## non-crystalline In35Mg6Te59
ML-r²SCAN+rVV10 results
remark: a learned potential made the glass
ρ: 5.60 g cm⁻³